PtC10N2H8Br2Cl2 (P-1) by ML-r2SCAN+rVV10 → atomisation energy per atom including spin-orbit effects 4.75 eV/atom